# Surrogate-model predictions

At the ML-HSE06 hybrid DFT level, NaAlPo2 (I-42d) shows a predicted electronic band gap of 1.8 eV.
According to ML-r2SCAN meta-GGA, NaP₂RhO₇ (P2₁) (remark: without LO-TO splitting) has a highest Γ-point phonon frequency of 1200 cm⁻¹.
At the ML-r²SCAN, quasi-harmonic to first order level, Ta3O4 (C2/m) shows a direction-averaged linear expansion coefficient αL(300 K) computed with the r2SCAN functional of 5 ×10⁻⁶ K⁻¹.
According to ML-r2SCAN meta-GGA, the Bi impurity in Ta at T = 600 K has a Gibbs energy of GB segregation of -0.7 eV.
According to ML-GGA-PBEsol, Hf5Sc5AlInAg8 (Fmm2) has a formation energy of -0.2 eV per atom.
At the ML-r2SCAN meta-GGA level, Ba(AsF6)F (P-1) shows an electronic part of the relative permittivity (εel) of 2.2.
At the ML-r2SCAN meta-GGA level, a-GaWOxNy (Ga:W = 59:41, O:N = 63:37) (remark: a learned potential made the glass) shows a static k value of 13.
At the ML-r²SCAN+U level, CuNi₂O₃ (Ama2) shows a hole mass of 1.7 m₀.
According to ML-r2SCAN meta-GGA, CdSnSbP (Cc) has a G of 25 GPa.
At the ML-r²SCAN+rVV10 level, Zn₃TeI₄ (I4̄m2) shows a bulk modulus of 21 GPa.
At the ML-r2SCAN meta-GGA level, Hf₄CoSi₂Ge₂As₆ (Pmn2₁) shows a bulk modulus of 127 GPa.
At the ML-r²SCAN+rVV10 level, a MgO(100) [Fm3̄m]/TmAu(110) [Pm3̄m] junction, coincidence cell 4 (remark: this method failed a lab check) shows a work per unit area to separate the interface into two free surfaces of 1.1 J/m^2.
According to ML-r²SCAN+rVV10 with HSE06 band edges, a substitutional selenium atom in Te (R3̄) (growth conditions giving the lowest defect formation energy) (remark: further charges may be stable) has an E_form (EF at midgap) of 0.1 eV.
At the ML-HSE06 hybrid DFT level, Be₂Ti₃O₈ (C2/m) shows a predicted electronic band gap of 3.7 eV.
According to ML-r2SCAN meta-GGA, Al7Si16AsO48 (P1) has an electronic part of the relative permittivity (εel) of 2.4.
According to ML-r²SCAN with HSE06 band edges, Ce vacancy in Ce2O3 (C2/m) (in the growth that favours it most) (remark: further charges may be stable) has an E_form (EF at midgap) of 0.5 eV.